Example 2.3. Br₇NdTc has an ML-estimated band gap of 1.47 eV.

Regarding Hg₂SbAsS₅, its ML-estimated band gap is 2.06 electronvolts.